Estimates for ideal, clean interfaces

Task: estimate the surrogate r2SCAN+rVV10 result for a cubic LaMg(110)/body-centered tetragonal In(101) junction.
Answer: separation work 1.78 J/m²

Task: estimate the surrogate r2SCAN+rVV10 result for a hexagonal Co(10-10)/tetragonal Si<sub>3</sub>Ge(110) [diamond structure (100)] junction (remark: this method failed a lab check: work of separation).
Answer: separation work 3.19 J/m²

Task: estimate the surrogate r2SCAN+rVV10 result for a tetragonal Pd<sub>4</sub>Se(110)/MAX-phase Ti<sub>2</sub>AlN(0001) junction.
Answer: separation work 5.25 J/m²

Task: estimate the surrogate r2SCAN+rVV10 result for I4/mmm Mn3Ga(001) on Pnma NdGaO3(001) (remark: this method failed a lab check: work of separation).
Answer: separation work 2.02 J/m²

Q: What does surrogate r2SCAN+rVV10 give for an orthorhombic Pd<sub>3</sub>S(111)/WC-type MoP(10-11) junction?
A: The separation work is 3.2 J/m².

Task: estimate the surrogate r2SCAN+rVV10 result for the LaAlO<sub>3</sub>(10−10)–Pb(111) interface (remark: this method failed a lab check: a work of adhesion's change between two substrates).
Answer: ideal work of separation (W<sub>sep</sub>) 0.49 J/m²

Q: What does surrogate r2SCAN+rVV10 give for an orthorhombic Ag<sub>2</sub>GeS<sub>3</sub>(010)/hexagonal TlInS<sub>2</sub>(0001) junction?
A: The separation work is 0.37 J/m².

Task: estimate the surrogate r2SCAN+rVV10 result for P63/mmc ScTe(10-11) on Fm-3m Pd(111).
Answer: separation work 3.68 J/m²

Q: What does surrogate r2SCAN+rVV10 give for a bcc Ta(110)/L12 ThRh<sub>3</sub>(110) junction?
A: The separation work is 5.32 J/m².

Task: estimate the surrogate r2SCAN+rVV10 result for a cubic HfRu(111)/cubic InSb(111)A junction (remark: this method failed a lab check: work of separation).
Answer: separation work 3.01 J/m²

Task: estimate the surrogate r2SCAN+rVV10 result for a rhombohedral MnTiO<sub>3</sub>(01-12)/α-BiTaO<sub>4</sub>(010) junction.
Answer: separation work 1.2 J/m²

Task: estimate the surrogate r2SCAN+rVV10 result for a cubic BaTe(100)/chalcopyrite CaGeN<sub>2</sub>(001) junction.
Answer: separation work 0.72 J/m²